Output of a DFT surrogate for known or invented materials (not simulated directly)

When B$_{34}$Co$_{58}$Cr$_8$ metallic glass is calculated with ML-r²SCAN (remark: a learned potential made the glass), the mass density (ρ) is 7.7 g cm⁻³. We ran ML-r²SCAN on Tl2HgWO6 (P21/c) (at 300 K) and found that its κ$_L$ (isotopically pure) is 0.7 W/m·K. We ran ML-r²SCAN on the (10-14) surface plane of rhombohedral Cl2MnO6Y (R-3) and found that its ionisation energy is 6.4 eV. We ran ML-r²SCAN on Sr2Ga3 (Immm) and found that its modulus of rigidity is 29 GPa. We ran ML-r²SCAN on SiO$_2$/HfO$_2$ (amorphous, oxide dipole layer with Zr/Sm = 75/25) (remark: a learned potential made the glass; this method failed a lab check; the HfO2 is largely crystalline) and found that its ΔV$_T$ is -0.19 V. We ran ML-r²SCAN on the (113) MgZrAu$_2$ surface (P4/mmm) and found that its surface formation energy is 1.4 J/m^2. We ran ML-r²SCAN+rVV10 on a (011) slab of caesium lead fluoride (CsPbF$_3$) (Pnma) and found that its ionisation energy is 5.4 eV. We ran ML-r²SCAN on orthorhombic Ag2GeS4Zn (Pna2_1) and found that its static dielectric constant ε$_0$ is 9. When La$_5$RhSb$_2$ (Pnma) is calculated with ML-r²SCAN+rVV10, the bulk elastic modulus is 53 GPa. When Ca$_2$CuIn (P$\bar{3}$m1) is calculated with ML-r²SCAN, the bulk elastic modulus is 35 GPa. We ran ML-HSE06 with spin–orbit coupling on Zn0.25Mg0.75S0.5625Se0.4375/Si0.96875Ge0.03125 on Ge(001) (remark: this method failed a lab check) and found that its valence-band offset (Zn$_{0.25}$Mg$_{0.75}$S$_{0.5625}$Se$_{0.4375}$ minus Si$_{0.96875}$Ge$_{0.03125}$) is -1.8 eV. When cation-ordered wurtzite Zn$_3$WN$_4$ (T = 300 K) is calculated with ML-r²SCAN, the κ$_L$ (isotopically pure) is 40 W/m·K. When the Al$_x$Ga$_{1-x}$N (x = 0.875)/In$_x$Ga$_{1-x}$N (x = 0.125) interface on a (0001) GaN substrate is calculated with ML-HSE06 with spin–orbit coupling (remark: this method failed a lab check), the conduction-band offset (In$_{0.125}$Ga$_{0.875}$N minus Al$_{0.875}$Ga$_{0.125}$N) is -1.5 eV. When a Cr(110)/NaTaO$_3$(001) stack is calculated with ML-r²SCAN+rVV10 with HSE06 band edges, the n-SBH is 0.0 eV. When amorphous Ge53Zn25Ga22 oxide is calculated with ML-r²SCAN+rVV10 (remark: a learned potential made the glass), the modulus of elasticity is 76 GPa. We ran ML-r²SCAN on BaCoN$_3$ (C2/m) and found that its conduction-band effective mass is 4 m0. We ran ML-r²SCAN+rVV10 with HSE06 band edges on interstitial H in La10Se19 (P42/n) (in the growth that favours it most) (remark: further charges may be stable) and found that its formation energy (E$_F$ = E$_g$/2) is 1.4 eV. We ran ML-r²SCAN on Li20C5Se8O12 (C2/m) and found that its E$_f$ is -1.6 eV/atom. When MgIn2Te6As6Se7 (P1) is calculated with ML-r²SCAN, the modulus of rigidity is 10 GPa. When the TaS$_2$/single-layer ZrS$_2$ junction is calculated with ML-r²SCAN+rVV10, the unrelaxed work of separation W$_{sep}$ is 0.3 J/m^2. When BaPdMoO$_6$ (P312) is calculated with ML-r²SCAN, the modulus of rigidity is 34 GPa. When tristrontium diarsenate (Sr$_3$(AsO$_4$)$_2$) (R$\bar{3}$m) is calculated with ML-HSE06, on the structure from r²SCAN, the ε$_∞$ (HSE06) is 3.1. We ran ML-r²SCAN+rVV10 on amorphous In75Ta21Zr4 oxide (remark: a learned potential made the glass) and found that its mass density (ρ) is 7.2 g cm⁻³. When N$_{20}$H$_{14}$F$_4$O$_4$ (P$\bar{1}$) is calculated with ML-r²SCAN+rVV10, the E$_f$ is -0.3 eV/atom.